F11 Sn1 Zr2 (space group Ibam) | ML-r2SCAN | minimum lattice thermal conductivity 1.13 W/m-K
Ag1 Ca1 Zn1 (space group Pnma) | ML-r2SCAN (remark: probably metallic, and in good metals electrons carry most of the heat) | minimum lattice thermal conductivity 0.517 W/m-K
Bi4 O9 Sb2 (space group Aem2) | ML-r²SCAN+rVV10 | minimum lattice thermal conductivity 0.559 W/m-K
La2Zr4Cu5Sn2Ru (space group R-3m) | ML-r2SCAN (remark: probably metallic, and in good metals electrons carry most of the heat) | minimum lattice thermal conductivity 0.679 W/m-K
Ag2 Rh5 Sc1 (space group I4/mmm) | ML-r2SCAN (remark: probably metallic, and in good metals electrons carry most of the heat) | minimum lattice thermal conductivity 0.95 W/m-K
Ca3Hf3AlZn2Si (space group R-3) | ML-r2SCAN (remark: probably metallic, and in good metals electrons carry most of the heat) | minimum lattice thermal conductivity 0.615 W/m-K
La5 Pd6 (space group Cmmm) | ML-r2SCAN (remark: probably metallic, and in good metals electrons carry most of the heat) | minimum lattice thermal conductivity 0.413 W/m-K
Al2 Au1 Ca1 Pt1 (space group P4/nmm) | ML-r2SCAN (remark: probably metallic, and in good metals electrons carry most of the heat) | minimum lattice thermal conductivity 0.559 W/m-K
Co8 In2 Si1 (space group P4/mmm) | ML-r2SCAN (remark: probably metallic, and in good metals electrons carry most of the heat) | minimum lattice thermal conductivity 1.07 W/m-K
Bi2 Co1 Ru1 Y2 (space group P-4m2) | ML-r2SCAN (remark: probably metallic, and in good metals electrons carry most of the heat) | minimum lattice thermal conductivity 0.570 W/m-K
Zn2Ta2O7 (space group C2/c) | ML-r2SCAN | minimum lattice thermal conductivity 0.94 W/m-K
Al9 Ni2 (space group P21/c) | ML-r2SCAN (remark: probably metallic, and in good metals electrons carry most of the heat) | minimum lattice thermal conductivity 1.43 W/m-K